Surrogate-model predictions

P6₃/mmc Co(101̄1) on an I4/mmm La₂O₂Te(103) substrate by estimated r²SCAN+rVV10 (remark: this method failed a lab check: work of separation) → work of separation 1.54 J/m2
Im3̄m Nb(110) on a Fd3̄m ScNi₂(110) substrate by estimated r²SCAN+rVV10 → work of separation 4.16 J/m2
P42/mnm RuO2(100) on Fm-3m CsF(100) by estimated r²SCAN+rVV10 (remark: this method failed a lab check: work of separation) → work of separation 0.41 J/m2
I4₁md TaAs(001) on a Fm3̄m Pt(111) substrate by estimated r²SCAN+rVV10 → work of separation 6.28 J/m2